Estimated by a model fitted to DFT

ZnSnAs2(101)/SrGa2Te4(010)
functional: ML-estimated r2SCAN+rVV10
separation work: 0.45 J m-2